Machine-learning estimates, not calculations

compound & space group & case & theory & remark & result \\
\hline
zinc-blende GaP & F-43m, No. 216 & Ag_Ga-Zn_Ga & ML-HSE06 hybrid DFT & - & pair binding energy (neutral defects, > 0 is attractive) 0.26 eV \\
diamond cubic Si & Fd-3m & Cl on Si's site next to Hf on Si's site & ML-predicted HSE06 hybrid DFT & - & pair binding energy (E_F at midgap, > 0 is attractive) 1.11 eV \\
ZrO2 & P21/c, No. 14 & Ge_i diffusion, monoclinic, -2 charge state & ML-predicted r2SCAN meta-GGA & - & migration barrier 1.89 eV \\
wurtzite AlN & P63mc & As on N's site next to Sc on Al's site & ML-HSE06 hybrid DFT & - & pair binding energy (neutral defects, > 0 is attractive) -0.05 eV \\
α-SnO & - & Be_i-Co_i & ML-HSE06 hybrid DFT & - & pair binding energy (Be_i^2+ + Co_i^+ + e⁻ -> (Be_i-Co_i)^2+, > 0 is attractive) -0.18 eV \\
beta-Si3N4 & P63/m & Zn on Si's site next to Zn on Si's site & surrogate HSE06 hybrid DFT & - & pair binding energy (E_F at midgap, > 0 is attractive) -2.08 eV \\
CuAu-type InGaAs2 & - & N_As-v_Ga, an ordered alloy & ML-estimated HSE06 hybrid DFT & shallow levels aren't counted & (−/2−) level relative to the valence band maximum 0.25 eV \\
baddeleyite-type HfO2 & - & C_O-Re_Hf & surrogate HSE06 hybrid DFT & - & pair binding energy (C_O^0 + Re_Hf^+ -> (C_O-Re_Hf)^+, > 0 is attractive) 2.4 eV \\